crystal & space group & theory & permittivity at 633 nm (ε1) \\
\hline
Sr3Pt4In7 & C2/m, No. 12 & ML-DFT-r2SCAN & -11.6 \\
BIrPd2 & Imm2, No. 44 & ML-DFT-r2SCAN & -8.6 \\
Y2Ir3BNi4 & P-4m2, No. 115 & ML-DFT-r2SCAN & -4.1 \\
Rh5Al3 & Cmmm, No. 65 & ML-DFT-r2SCAN & -4.5 \\